Rough figures, taken from calculations and perturbed at random.

Next is Ga- or In-site Sn at the In0.25Ga0.75As-on-GaAs(001) interface (1.56·10¹⁴ at./cm²), where approximate r2SCAN meta-GGA puts the E_seg (relative to bulk GaAs) at -0.10 eV.
Within approximate r2SCAN meta-GGA, the E_seg (relative to bulk In0.5Al0.5As) for the In0.5Al0.5As/InP(001) heterojunction with an interfacial F interstitial (0.72·10¹⁴ at./cm²) comes to about 0.04 eV.
[approximate r2SCAN meta-GGA] The E_seg (relative to bulk In0.5Ga0.5P) for Mn in place of Ga or In at the interface of In0.5Ga0.5P on GaAs(001) (1.56×10¹⁴ per cm²) is about -0.03 eV.
Turning to Se replacing As at the interface between Al0.5Ga0.5As and the GaAs(001) substrate (1.56·10¹⁴ at./cm²), the approximate HSE06 hybrid DFT E_seg (relative to bulk Al0.5Ga0.5As) amounts to about 0.04 eV.
